Surrogate-model predictions

formula & case & theory & result \\
\hline
baddeleyite-type HfO2 & Mo on Hf's site next to S on O's site & surrogate HSE06 & energy gain upon Mo_Hf(-1) + S_O(0) → Mo_Hf–S_O(-1) 0.85 eV \\
3C-SiC & single Lu atom replacing Si next to the Ni_i defect & estimated HSE06 & equilibrium binding energy at the valence band's top 0.88 eV \\